Surrogate-model predictions

Task: estimate the ML-estimated HSE06 result for substitutional Si on the Al site directly beside the S_O substitutional defect in α-Al2O3.
Answer: energy released by the reaction S_O(0) + Si_Al(-3) → S_O–Si_Al(-3) 1.15 eV